Predictions of a model fitted to DFT for real and hypothetical materials (not simulated directly):

We ran ML-r2SCAN+rVV10 on SrSnS3 (space group Pnma, no. 62) and found that its mean electron effective mass is 0.7 electron masses.
When C4H8HgN2O6 (space group C2/c, no. 15) is calculated with ML-r2SCAN+U+rVV10, the mean electron effective mass is 2.3 electron masses.
We ran ML-r²SCAN on Rb2NiO2 (space group Ibam) and found that its mean electron effective mass is 10 electron masses.
When Pb4Si2PtO10 (space group Cmce) is calculated with ML-r2SCAN+U, the mean electron effective mass is 1.0 electron masses.
We ran ML-r2SCAN+rVV10 on Ra2Dy6Te6HN3 (space group Pc, no. 7) and found that its mean electron effective mass is 0.7 electron masses.
We ran ML-r2SCAN+rVV10 on TeH22C20N2O15 (space group P-3m1) and found that its mean electron effective mass is 5 electron masses.
When TbBi2O4Cl (space group P4/mmm) is calculated with ML-r²SCAN, the mean electron effective mass is 0.3 electron masses.
We ran ML-r²SCAN on Ce2N2Se (space group P-3m1, no. 164) and found that its mean electron effective mass is 8 electron masses.
When Ba2ICl3 (space group R-3m) is calculated with ML-r2SCAN+rVV10, the mean electron effective mass is 0.7 electron masses.
We ran ML-r2SCAN+rVV10 on NaAl2SnP3 (space group R3m) and found that its mean electron effective mass is 0.4 electron masses.
When Na2CsVSe4 (space group Fmm2, no. 42) is calculated with ML-r2SCAN+rVV10, the mean electron effective mass is 2.0 electron masses.
When Sr6SeTe5 (space group C2/m, no. 12) is calculated with ML-r²SCAN, the mean electron effective mass is 0.4 electron masses.